# A fitted model's guesses for known or invented materials

With ML-DFT-r2SCAN, we obtain for Ga12O17S [Cm, No. 8] a formation energy from the elements of -1.99 eV atom⁻¹.
Calculations on InSbCo2Se5 [P1] with ML-r2SCAN+rVV10 yield a formation energy from the elements of -0.35 eV atom⁻¹.